# Neural-network predictions for possibly hypothetical materials

With ML-r²SCAN, we obtain for Hf4SnSiGe2 (P-6m2) a maximum plasma energy ħω_p of 3.39 eV.